Estimated by a model fitted to DFT

1. film of I4/mmm Pt$_2$Si (101) on Fm-3m Au (100): ML-estimated r2SCAN+rVV10 work of separation 2.39 J m-2
2. film of I4/mmm TiAl$_3$ (101) on Pm-3m YZn (100): ML-estimated r2SCAN+rVV10 work of separation 3.19 J m-2
3. P63/m Nb3Te4(10-10) on I4/mmm SrGa4(103): ML-estimated r2SCAN+rVV10 work of separation 1.11 J m-2
4. film of Cmcm Hf$_3$AlN (001) on P6$_3$/mmc SrCuAs (11-20): ML-estimated r2SCAN+rVV10 (remark: this method failed a lab check: work of separation) work of separation 1.95 J m-2
5. film of Pm-3m MgAu (110) on P-4m2 Si$_3$Ge (110) [diamond structure (100)]: ML-estimated r2SCAN+rVV10 (remark: this method failed a lab check: work of separation) work of separation 1.65 J m-2
6. film of P-4m2 Si$_3$Ge (112) [diamond structure (110)] on P2$_1$/c LaTaO$_4$ (001): ML-estimated r2SCAN+rVV10 work of separation 1.25 J m-2
7. film of Cmcm Pd$_3$Te$_2$ (110) on Fm-3m CaF$_2$ (111): ML-estimated r2SCAN+rVV10 (remark: this method failed a lab check: work of separation) work of separation 0.3 J m-2
8. film of Im-3m V (111) on I4/mmm PbF$_4$ (001): ML-estimated r2SCAN+rVV10 (remark: this method failed a lab check: work of separation) work of separation 6.9 J m-2
9. R-3m RbSmO2(10-14) on R-3c LaAlO3(10-14): ML-estimated r2SCAN+rVV10 work of separation 0.98 J m-2
10. film of Pm-3n Mo$_3$Ga (100) on Pm-3m NiAl (111): ML-estimated r2SCAN+rVV10 work of separation 4.39 J m-2
11. film of P-6m2 ZrTe (11-20) on Pm-3m ScPt (110): ML-estimated r2SCAN+rVV10 work of separation 1.8 J m-2
12. film of Fm-3m Ar (110) on P2/c GdTaO$_4$ (001): ML-estimated r2SCAN+rVV10 work of separation 0.16 J m-2